At the ML-DFT-r2SCAN level, Ba2Cu3ZnP4 (barium copper zinc phosphide) in P-4m2 shows a permittivity at 633 nm (ε1) of 8.4.